Estimates for ideal, clean interfaces

ML-estimated r²SCAN+rVV10 run on Cu₃Au(110) (Pm3̄m)/YbIn(111) (Pm3̄m) finished: interface separation energy = 2.55 J/m2
ML-estimated r²SCAN+rVV10 run on NbPd₃(112) (I4/mmm)/BaMg₂Sb₂(0001) (P3̄m1) (remark: this method failed a lab check: work of separation) finished: interface separation energy = 1.89 J/m2
ML-estimated r²SCAN+rVV10 run on PrB₆(111) (Pm3̄m)/Nb₅Si₃(101) (I4/mcm) finished: interface separation energy = 3.05 J/m2
ML-estimated r²SCAN+rVV10 run on PdAs₂(111) (Pa3̄)/Na₃P(0001) (P6₃/mmc) (remark: this method failed a lab check: work of separation) finished: interface separation energy = 1.27 J/m2